Neural-network predictions (not calculations).

Calculations on trigonal AgZrCa₂Li₂F₁₁ (space group No. 157) with ML-r²SCAN yield an electron mass (in the ab plane) of 1.24 m_e.

With ML-r2SCAN+rVV10, we obtain for rhombohedral Ba₂PAt (space group No. 166) an electron mass (in the ab plane) of 0.45 m_e.